Estimates for ideal, clean interfaces

formula  functional  remark  work of separation [J/m²]
hexagonal vanadium aluminum carbide (10-10)/tetragonal chromium dioxide (110) stack  ML-estimated r²SCAN+rVV10  -  2.79
anti-bixbyite magnesium phosphide (100)/tetragonal bismuth oxyiodide (001) stack  ML-estimated r²SCAN+rVV10  -  0.31
Al-ended lithium aluminate (101) (γ-LiAlO2 structure) with a strontium(111) overlayer  ML-estimated r²SCAN+rVV10  this method failed a lab check: a work of adhesion's change between two substrates  1.65
I4/mcm TiSb2(110) on Cmc21 Al4CO4(010)  ML-estimated r²SCAN+rVV10  this method failed a lab check: work of separation  0.93
tetragonal titanium trialuminide (001)/tetragonal tin(IV) fluoride (001) stack  ML-estimated r²SCAN+rVV10  this method failed a lab check: work of separation  2.13
cuprous oxide (111) (cuprite structure) with a chromium(110) overlayer  ML-estimated r²SCAN+rVV10  this method failed a lab check: a work of adhesion's change between two substrates  3.01
tetragonal titanium aluminide (101)/rhombohedral indium fluoride (01-12) stack  ML-estimated r²SCAN+rVV10  this method failed a lab check: work of separation  2.02
Pm-3m CoAl(100) on P63/mmc ScTe(10-13)  ML-estimated r²SCAN+rVV10  -  3.94